Predictions of a model fitted to DFT

We ran ML-r2SCAN+rVV10 on P6/mmm BaAg5(0001) on P-3m1 Pr2O2Se(0001) (remark: this method failed a lab check) and found that its work of separation is 0.74 J/m².
We ran ML-r2SCAN+rVV10 on Co2MnSi(111)/TbZn(111) (remark: this method failed a lab check) and found that its work of separation is 4.03 J/m².
We ran ML-r2SCAN+rVV10 on Nd(0001)/RbNdO2(10-14) (remark: this method failed a lab check) and found that its work of separation is 0.99 J/m².
We ran ML-r2SCAN+rVV10 on HoAs(100)/V(100) (remark: this method failed a lab check) and found that its work of separation is 2.45 J/m².
When Ti3InN(100)/hexagonal MoS2(0001) is calculated with ML-r2SCAN+rVV10 (remark: this method failed a lab check), the work of separation is 1.56 J/m².
We ran ML-r2SCAN+rVV10 on Mg2Ge(111)/YOF(0001) (remark: this method failed a lab check) and found that its work of separation is 0.46 J/m².
We ran ML-r2SCAN+rVV10 on La2BiO2(101)/hexagonal MoS2(0001) (remark: this method failed a lab check) and found that its work of separation is 0.67 J/m².
We ran ML-r2SCAN+rVV10 on ScAs(100)/NiAl(111) (remark: this method failed a lab check) and found that its work of separation is 2.13 J/m².
We ran ML-r2SCAN+rVV10 on Li3PO4(100)/MgWO4(010) (remark: this method failed a lab check) and found that its work of separation is 0.84 J/m².
When InF3(10-14)/α-W(100) is calculated with ML-r2SCAN+rVV10 (remark: this method failed a lab check), the work of separation is 2.72 J/m².
We ran ML-r2SCAN+rVV10 on SnWO4(010)/LuPd(110) (remark: this method failed a lab check) and found that its work of separation is 1.61 J/m².
We ran ML-r2SCAN+rVV10 on SrV2O6(001)/tetragonal HfO2(001) (remark: this method failed a lab check) and found that its work of separation is 1.22 J/m².
When TiSi(210)/V2O5(001) is calculated with ML-r2SCAN+rVV10 (remark: this method failed a lab check), the work of separation is 1.97 J/m².
When P-4m2 AlInAs2(100) [zincblende (110)] on Fm-3m BaTe(100) is calculated with ML-r2SCAN+rVV10 (remark: this method failed a lab check), the work of separation is 0.39 J/m².
When P21/m Nb2Se3(10-1) on Fm-3m VH2(111), fit 4 is calculated with ML-r2SCAN+rVV10 (remark: this method failed a lab check), the work of separation is 0.62 J/m².
We ran ML-r2SCAN+rVV10 on WN(0001)/Cu2GeS3(010) (remark: this method failed a lab check) and found that its work of separation is 3.38 J/m².